ML estimates for materials that may not exist (not simulated directly)

Within ML-r2SCAN+U, Hg2 Ni1 O6 Po1 (R-3) is found to have a spin polarization at the Fermi level of 11 %.

Within ML-r2SCAN meta-GGA, Co3 Mn1 Y3 (C2/m) is found to have a T_vis of a 10 nm film of 21.7 %.